1. orthorhombic Na₆Ra₃Nb₂O₁₁ [Pmma], T = 300 K: ML-DFT-r2SCAN isotopically pure lattice thermal conductivity 1.6 W/(m K)
2. triclinic tin(IV) pyrophosphate (SnP₂O₇) [P-1], T = 300 K: ML-r2SCAN+U isotopically pure lattice thermal conductivity 3.2 W/(m K)
3. orthorhombic Zn₂GaTaN₄ [Pmn2₁], T = 300 K: ML-DFT-r2SCAN isotopically pure lattice thermal conductivity 44 W/(m K)
4. triclinic CaSnGe₂O₇ [P-1], T = 300 K: ML-DFT-r2SCAN isotopically pure lattice thermal conductivity 2.4 W/(m K)
5. monoclinic La₃MgBe₃Cu₃Te₁₀ [Pc]: ML-DFT-r2SCAN mean lattice thermal conductivity with one isotope of each element at 300 K by the Boltzmann equation in r2SCAN 1.1 W/(m K)
6. tetragonal CGeO₄ [I4₁/amd], temperature: 300: ML-DFT-r2SCAN mean lattice thermal conductivity with one isotope of each element at 300 K by the Boltzmann equation in r2SCAN 15 W/(m K)
7. Bi2MgSnO6 [R3], at 300 K: ML-DFT-r2SCAN isotopically pure lattice thermal conductivity 3 W/(m K)
8. hexagonal GaScO₃ [P6₃cm], T = 300 K: ML-DFT-r2SCAN isotopically pure lattice thermal conductivity 13 W/(m K)
9. monoclinic CuScSe₂ [C2/m]: ML-r2SCAN+rVV10 mean lattice thermal conductivity with one isotope of each element at 300 K by the Boltzmann equation in r2SCAN 3.1 W/(m K)
10. rhombohedral Mg₂Be₂ZnN₂O₂ [R-3m], T = 300 K: ML-DFT-r2SCAN isotopically pure lattice thermal conductivity 16 W/(m K)
11. tetragonal CdHg₃As₈O₂₄ [P4/mmm], T = 300 K: ML-DFT-r2SCAN isotopically pure lattice thermal conductivity 3.2 W/(m K)
12. Na4RuH6 [P4/mnc], temperature: 300: ML-DFT-r2SCAN mean lattice thermal conductivity with one isotope of each element at 300 K by the Boltzmann equation in r2SCAN 2.8 W/(m K)
13. monoclinic IrSbP [P2₁/c], T = 300 K: ML-DFT-r2SCAN isotopically pure lattice thermal conductivity 33 W/(m K)
14. cubic PdAuF₆ [I2₁3], T = 300 K: ML-DFT-r2SCAN isotopically pure lattice thermal conductivity 2.0 W/(m K)
15. monoclinic Cu₂ZnSnTe₂Se₂ [C2], T = 300 K: ML-r2SCAN+rVV10 isotopically pure lattice thermal conductivity 7 W/(m K)
16. monoclinic Ba₁₄La₈Sb₇PtO₄₅ [P2₁/c], T = 300 K: ML-DFT-r2SCAN isotopically pure lattice thermal conductivity 1.2 W/(m K)